LaMg$_6$Ti$_4$Ru$_4$O$_{24}$ [Pmm2] by ML-r2SCAN meta-GGA -> shear modulus 92 GPa
FeNiCa$_4$ [R$\bar{3}$m] by ML-r2SCAN meta-GGA -> shear modulus 13.5 GPa